# Approximate values from a learned model for possibly hypothetical materials (not simulated directly)

| Crystal | Space group | Case | Functional | Remark | Result |
|---|---|---|---|---|---|
| amorphous SiO2/HfO2 stack with an oxide layer whose cations are 75% vanadium and 25% calcium | - | - | ML-DFT-r2SCAN | a learned potential made the glass; this method failed a lab check; the HfO2 is largely crystalline | threshold voltage shift ΔV_th -0.361 V |
| I-42d AgGaSe2(101) on I4/mmm Ca4As2O(001) | - | - | ML-r2SCAN+rVV10 | this method failed a lab check | ideal work of separation 0.84 J/m2 |
| Ge(AsS4)F | Pnma | - | ML-DFT-HSE06 | - | predicted electronic band gap 2.87 eV |
| Li3AlF6 | C2 | - | ML-DFT-r2SCAN | - | electron effective mass 0.67 m0 |
| Be2B4Se7S | I-4, no. 82 | - | ML-r2SCAN+rVV10 | - | effective mass of a hole (m*_h) 0.58 m0 |
| NbO(AsO4) | Pnma, no. 62 | (100) slab, from the bulk band edges | ML-DFT-r2SCAN | - | ionization energy 9.40 eV |
| interface of In0.5Ga0.5As0.6875Sb0.3125 with InP, (001) orientation, at the in-plane lattice constant of In0.75Al0.25As | - | - | ML-HSE06+SOC | this method failed a lab check | band offset VBM(first layer) − VBM(second layer) 0.67 eV |
| CaSe | Fm-3m, no. 225 | As dopant on a Se site (As_Se) | ML-DD-RSH-CAM | further charges may be stable | transition level ε(+/0) measured from the VBM 0.64 eV |